Predictions of a model fitted to DFT for materials that may not exist.

| Compound | Method | Remark | W_sep [J m⁻²] |
|---|---|---|---|
| orthorhombic perovskite-structured CaTiO3(001)–RuAl(110) interface | ML-r2SCAN+rVV10 | this method failed a lab check | 1.37 |